## YPd6Cd intermetallic in #164, (10-12) face
ML-RPBE results
adsorption energy of H by RPBE: -0.51 eV

## a-Hf0.62Si0.33Ti0.05O1.455N0.364
ML-r2SCAN with HSE06's shift results
remark: a learned potential made the glass; this method failed a lab check
estimated Tauc gap: 3.87 eV

## Ba2GeS4 in #11, Ag_{Ge} defect
ML-DD-RSH-CAM results
remark: further charges may be stable
transition level above valence band (+1/0): 1.11 eV

## Bi11NiO11(SeO3)6Cl in P1
ML-DFT-r2SCAN results
shear modulus: 24.7 GPa

## CsTiON in #61, Ti_{Cs} defect
ML-DFT-HSE06 results
remark: further charges may be stable
transition level above valence band (+1/0): 2.74 eV

## Al4Sb3As in P-43m, neutral Al vacancy, Al-rich
ML-r2SCAN+rVV10 results
formation energy: 3.19 eV

## VRh2 intermetallic in #70, V–Rh exchange defect, charge: 0
ML-DFT-r2SCAN results
energy to exchange two nearby atoms: 0.84 eV

## Ge (110) with a PdTe2 overlayer
ML-DFT-r2SCAN results
interface energy: 0.56 J/m²